{"formula": "1L GaTe supported on Mg (0001)", "xc": "ML-r2SCAN+rVV10", "work of separation without relaxation [J m⁻²]": 0.23}
{"formula": "amorphous AlNH (atomic ratio Al:N:H = 38:35:27, 2.555 g/cc)", "xc": "ML-r2SCAN meta-GGA", "remark": "a learned potential made the glass", "DC dielectric constant": 7.44}
{"formula": "tetragonal rhenium aluminum germanide (ReAlGe)", "sg": "P4/nmm", "xc": "ML-r2SCAN meta-GGA", "static ε_r": 39.0}
{"formula": "CoAl (110)/ZrC (110) (rock salt structure) interface", "xc": "ML-r2SCAN+rVV10", "remark": "this method failed a lab check", "interfacial work of separation [J m⁻²]": 3.83}
{"formula": "monoclinic C₄₀H₂₆Rb₂S₈(311) slab", "sg": "C2/c", "case": "from the bulk band edges", "xc": "ML-r2SCAN+rVV10", "IP [eV]": 4.75}
{"formula": "orthorhombic BaAs₂O₆(103) slab", "sg": "Fddd", "case": "from the bulk band edges", "xc": "ML-HSE06 hybrid DFT", "IP [eV]": 8.49}
{"formula": "trigonal Sc₆Si₂GeO₃", "sg": "P31m", "xc": "ML-HSE06 hybrid DFT", "estimated E_g [eV]": 0.00}
{"formula": "GaN covered by amorphous Zr₀.₅Ti₀.₅O₁.₄₅N₀.₃₆", "xc": "ML-r2SCAN with hybrid band edges", "remark": "a learned potential made the glass; this method failed a lab check", "conduction-band offset ΔE_c (barrier for electrons) [eV]": 0.42}
{"formula": "monoclinic magnesium manganese selenide (Mg₄MnSe₅)", "sg": "Cm", "xc": "ML-r2SCAN+rVV10", "bulk modulus B_0 [GPa]": 51.5}
{"formula": "tetragonal rubidium zinc phosphide (RbZnP)", "sg": "P4/nmm", "case": "(001)-oriented surface, from the bulk band edges", "xc": "ML-r2SCAN meta-GGA", "IP [eV]": 1.72}
{"formula": "orthorhombic Al₂In₆GaCo₃Pd", "sg": "Pnma", "xc": "ML-r2SCAN meta-GGA", "Drude plasma energy ħΩ_p [eV]": 2.85}
{"formula": "AlₓGa₁₋ₓAs (x = 0.8125)/AlAs₁₋ₓPₓ (x = 0.9375) heterojunction on AlAs(001)", "xc": "ML-HSE06 + SOC", "remark": "this method failed a lab check", "valence-band offset (Al₀.₈₁₂₅Ga₀.₁₈₇₅As minus AlAs₀.₀₆₂₅P₀.₉₃₇₅) [eV]": 0.40}